Estimates for ideal, clean interfaces

Calculations on GeSb2Te4(0001) grown on BP(111)B with surrogate r2SCAN+rVV10 yield an interfacial work of separation of 0.38 J/m².